All results below come from a machine-learned surrogate that estimates what the named method would give; none is a calculation or measurement. Some random noise has been added.

Method: surrogate HSE06; property: defect-pair binding energy; structure: a single Cl interstitial paired with the Au interstitial at nearest-neighbour distance in Cu2O (Pn-3m) (remark: all defects neutral); value: 1.4 eV.
Using surrogate r2SCAN, we find that the relaxed work of separation (impurity left on the energetically preferred surface) for a layer of Ni(111) on a substrate of orthorhombic perovskite-type LaInO3(100) with Zr at 5.3 atoms per nm² sandwiched between them (remark: not checked against measurements) is about 2.2 J/m2.
Q: What is the surrogate HSE06 interstitial trapping energy for the dopant-decorated vacancy Be3V in Si (Fd-3m) with a single F interstitial attached (remark: all defects neutral)? A: 3.6 eV.
The table lists the surrogate HSE06 neutral-state binding energy for an interstitial Li atom with an interstitial Ag atom as its nearest neighbour in SiGe as 0.4 eV.
The surrogate r2SCAN result for the interfacial segregation energy (energy at the preferred interface site, taking the semiconductor interior as zero) of substitutional Sb on the Si site at the interface of Si(110) with an overlayer of ZrC (remark: an idealized interface) is -0.7 eV.
For the Li adatom with S substituting for Mo as its nearest neighbour in monolayer MoTe2, the surrogate HSE06 neutral-pair binding energy (positive when the pair is more stable than its separate neutral parts) is 1.9 eV.
Question: For an interface between Ni3Ge and Si(110) containing the Li_i defect (remark: an idealized interface), what is the segregation energy per atom (most stable interface position minus a position inside the semiconductor) in surrogate r2SCAN? Answer: about -0.6 eV.
For reference, the surrogate HSE06 pair binding energy for the Pd_Ge substitutional defect and a single Sc atom replacing Si in adjacent positions in the SiGe, ordered as zinc blende (the real alloy is random) lattice (remark: all defects neutral) is about 1.4 eV.
Note on the nearest-neighbour configuration of Bi occupying one Te site and one vanadium atom in an interstitial position in zinc-blende ZnTe: binding energy (neutral pair relative to its separate neutral parts, positive if bound) with surrogate HSE06 is 2.7 eV.
According to surrogate HSE06, the binding energy (drop in energy from two distant neutral defects to one neutral pair) for a pair of adjacent defects in SiC (F-43m) comprising the Co interstitial and N at a site normally held by C equals 1.2 eV.
If you need the binding energy of the added interstitial for Si containing the Na_i defect attached to the vacancy-dopant cluster As4V (remark: all defects neutral), surrogate HSE06 gives 2.09 eV.
